Approximate values from a learned model (not first-principles results):

ML-r2SCAN+rVV10 predicts that NiFeTh3N5 (C2/m, #12) has a smallest principal value of unscreened ħω_p of 1.0 eV.